Crystal & Symmetry & System & Theory & Remark & Result \\
\hline
titanium antimonide Ti3Sb & I4/mcm, no. 140 & - & ML-r2SCAN & - & plasma frequency 1.91 eV \\
Ta-Cu-Sn-W compound TaCu5Sn3W5 & Pm, no. 6 & (010) surface & ML-r2SCAN & - & E_vac − E_F 4.59 eV \\
indium chloride InCl & Pm-3m, no. 221 & (211) surface & ML-r2SCAN+rVV10 & - & valence band maximum below the vacuum level 5.33 eV \\
Sc2S3 & C2/m & (131) surface, from the bulk band edges & ML-HSE06 & - & valence band maximum below the vacuum level 6.11 eV \\
Sr2TeBr2 & P-3m1, no. 164 & - & ML-r2SCAN+rVV10 & - & direction-averaged phonon thermal conductivity of the isotopically pure crystal at 300 K from the Boltzmann transport equation with r2SCAN 2.23 W/mK \\
NaSrVO4 & Cmcm & - & ML-r2SCAN & without LO-TO splitting & highest phonon wavenumber at q = 0 (without LO–TO splitting) 910 1/cm \\
amorphous Si84Ti10Ta6 oxide & - & - & ML-HSE06 & a learned potential made the glass & predicted band gap including tail states 5.33 eV \\
indium gallium oxide In2Ga4O9 & P-3c1, no. 165 & - & ML-r2SCAN+rVV10 & - & effective mass of electrons 0.235 m0 \\
Tl(0001)/1L-BiOCl contact & - & - & ML-r2SCAN+rVV10 & - & work of adhesion W_adh for rigid separation 0.33 J/m2 \\
amorphous Hf-Lu-O-N (cation ratio Hf:Lu = 62:38, N/(N+O) = 0.5) & - & - & ML-r2SCAN & a learned potential made the glass & dielectric constant κ (static) 22.0 \\
Pt(001) in contact with B-terminated NbB2(0001) & - & - & ML-r2SCAN+rVV10 & this method failed a lab check & separation work 4.50 J/m2 \\
zinc molybdenum oxide Zn3MoO5 & P3, no. 143 & (10-10) surface & ML-r2SCAN & - & valence band maximum below the vacuum level 4.85 eV \\